1. bcc elemental rhodium, dilute Pd impurity: ML-r²SCAN dissolution energy from the elemental solute 0.29 eV
2. amorphous Zr23.2La7.6Ti3.8O65.4: ML-r²SCAN+rVV10 (remark: a learned potential made the glass) energy of formation ΔEf -3.67 eV/atom
3. Ag3Sn contact to GaSb(001): ML-r²SCAN interfacial energy 0.55 J m-2
4. amorphous Al25.2La14.8O60: ML-r²SCAN (remark: a learned potential made the glass) per-atom formation energy -3.35 eV/atom